Surrogate-model predictions

| Formula | Theory | Remark | Work of separation [J m-2] |
|---|---|---|---|
| Sr (10-10) [P63/mmc]/Mo3Si (100) [Pm-3n] | ML-predicted r2SCAN+rVV10 | - | 2.19 |
| NbGa3 (101) [I4/mmm]/In (110) [I4/mmm] | ML-predicted r2SCAN+rVV10 | - | 1.95 |
| ScNi2 (111) [Fd-3m]/SiO2 (101) [I-42d] | ML-predicted r2SCAN+rVV10 | this method failed a lab check: work of separation | 3.27 |
| Pd4S (100) [P-421c]/Ta2Se (001) [P4/nmm] | ML-predicted r2SCAN+rVV10 | - | 1.37 |
| Cmc21 Bi2SiO5(110) on R-3m NaScO2(0001) | ML-predicted r2SCAN+rVV10 | - | 1.41 |
| Ta2C (10-10) [P-3m1]/Pt2B (10-10) [P63/mmc] | ML-predicted r2SCAN+rVV10 | - | 5.46 |
| Pt(111) on AlPO4(10−12) (berlinite structure) | ML-predicted r2SCAN+rVV10 | this method failed a lab check: a work of adhesion's change between two substrates | 0.72 |
| BaCO3 (001) [Pnma]/ZrS3 (001) [P21/m] | ML-predicted r2SCAN+rVV10 | - | 0.3 |